ML-r2SCAN+rVV10 with HSE06 band edges gives ML MoTe<sub>2</sub>/Zr(10-10) (remark: this method failed a lab check) an electron barrier of 0.71 eV.
ML-r2SCAN with HSE06 band edges gives copper-site magnesium (Mg<sub>Cu</sub>) in copper scandium oxide (CuScO<sub>2</sub>) in R-3m, no. 166 (remark: further charges may be stable) a transition level above valence band (+1/0) of 2.62 eV.
ML-HSE06 on a learned potential's paths gives oxygen vacancy hopping in yttrium(III) oxide (Y<sub>2</sub>O<sub>3</sub>) in Ia-3, no. 206 (ion charge: -2, path: the easiest) a migration barrier of 0.97 eV.
ML-RPBE gives a (0001)-oriented Zr<sub>4</sub>Ta<sub>4</sub>Mn<sub>12</sub>Tl<sub>3</sub>Bi surface in P-3, no. 147 an adsorption energy of CO by RPBE of -1.55 eV.
an ML model of a dielectric-dependent hybrid+SOC gives the KNbO<sub>3</sub>/BiGa<sub>x</sub>In<sub>1−x</sub>O<sub>3</sub> (x = 0.75) heterojunction (substrate: LaScO<sub>3</sub>(001)) (remark: this method failed a lab check) a hole barrier from the first layer into the second of -0.52 eV.
ML-r2SCAN+rVV10 gives V<sub>3</sub>NbSe<sub>2</sub> in P4mm, no. 99 a formation energy of -0.61 eV per atom.
ML-r2SCAN+rVV10 predicts that C15H16AgN3O3Se in P-1 has a hole mass of 7.9 m_e.
ML-HSE06 hybrid DFT predicts that oxygen-site nitrogen (N<sub>O</sub>) in AgAuO<sub>2</sub> in P2<sub>1</sub>/c, no. 14 (remark: further charges may be stable) has a transition level above valence band (0/-1) of 1.28 eV.